Formula & Symmetry & Method & Electrical resistivity at 300 K [uOhm cm] \\
\hline
Th2NiIr & P21/m & ML-r2SCAN & 16.6 \\
Y3MnIn3Ge2 & Pm & ML-r2SCAN & 90 \\
Np$_3$P$_2$N & Imm2, #44 & ML-r2SCAN & 76 \\
La$_2$B$_3$Cl & P-6m2, #187 & ML-PBEsol with spin–orbit coupling & 58 \\
Bi$_4$As$_2$S$_3$ & P4/mmm, #123 & ML-PBEsol with spin–orbit coupling & 67 \\
Sc$_2$Pt$_2$In & P4/mbm, #127 & ML-r2SCAN & 31.2 \\
Cr2MnIrN & P4 & ML-PBEsol & 50 \\
ordered YSn$_{0.25}$Ge$_{0.75}$P & P-42m, #111 & ML-r2SCAN & 25.7 \\